Within ML-DFT-r2SCAN, monoclinic NpH$_{2}$CS$_{2}$O$_{6}$ (space group C2/m, No. 12) is found to have a G-modulus of 16.3 GPa. Within ML-r2SCAN+rVV10, orthorhombic Be$_{2}$MgYSb$_{2}$ (space group Cmmm, No. 65) is found to have a G-modulus of 33.3 GPa.